Output of a DFT surrogate for known or invented materials (not first-principles results).

* KTa₀.₂₅Nb₀.₇₅O₃/SrGeO₃ heterostructure, strained to BaSn₀.₇₅Ge₀.₂₅O₃ (001): an ML model of a dielectric-dependent hybrid with spin–orbit coupling (remark: this method failed a lab check) CBO (SrGeO₃ relative to KTa₀.₂₅Nb₀.₇₅O₃) -0.77 eV